Approximate values from a learned model (not simulated directly)

compound	space group	system	functional	remark	E(0/-) - E_VBM [eV]
InVO4	I4_1/a, #88	vanadium-on-indium antisite	ML-r2SCAN with HSE06 band edges	further charges may be stable	3.30
Ge7Si9	Pm	Al on Ge's site	ML-HSE06	further charges may be stable	0.01
K2AlGaPN2	Imm2, #44	magnesium-for-gallium substitution (MgGa)	ML-r2SCAN+rVV10 with HSE06 band edges	further charges may be stable	0.65
Si2Se3S	Cm, #8	aluminum-for-silicon substitution (AlSi)	ML-r2SCAN+rVV10 with HSE06 band edges	further charges may be stable	0.94
Nb2S9	P-1, #2	nitrogen-for-sulfur substitution (NS)	ML-HSE06	further charges may be stable	0.93
RbCdCl3	Pnma, #62	sulfur-for-chlorine substitution (SCl)	ML-r2SCAN+rVV10 with HSE06 band edges	further charges may be stable	1.98
skutterudite IrAs3	-	tin-for-arsenic substitution (SnAs)	ML-HSE06	further charges may be stable	0.00
K2Na4Be2O5	P4_2/mnm, #136	fluorine-for-oxygen substitution (FO)	ML-r2SCAN with HSE06 band edges	further charges may be stable	4.42
AuIn3P2S2	P-4m2, #115	gold-on-indium antisite (AuIn)	ML-HSE06	further charges may be stable	0.33
NaErS2	R-3m, #166	nitrogen-for-sulfur substitution (NS)	ML-r2SCAN with HSE06 band edges	further charges may be stable; 4f levels left out	0.73
NaNp4O12	P-1, #2	neptunium-on-sodium antisite (NpNa)	ML-HSE06	further charges may be stable	2.55
Y2GeS5	Pbam, #55	yttrium-on-germanium antisite (YGe)	ML-r2SCAN with HSE06 band edges	further charges may be stable	0.06
Al2O3	R-3c, #167	magnesium-for-aluminum substitution (MgAl)	ML-r2SCAN with HSE06 band edges	further charges may be stable	1.39
monoclinic BaSi2O5	-	aluminum-for-silicon substitution (AlSi)	ML-HSE06	further charges may be stable	1.31
Ni4P6N12S	I-43m, #217	nitrogen-on-sulfur antisite (NS)	ML-r2SCAN with HSE06 band edges	further charges may be stable	0.99
Ba2LaSbO6	R-3	Mg on La's site	ML-r2SCAN with HSE06 band edges	further charges may be stable	0.98